formula  space group  theory  k-linear spin-splitting coefficient of the valence band [eV Å]
double perovskite Ca2TaInO6  -  ML-r²SCAN+SOC  0.0000
trigonal CaHfTeO6  No. 163  ML-r²SCAN+SOC  0.0000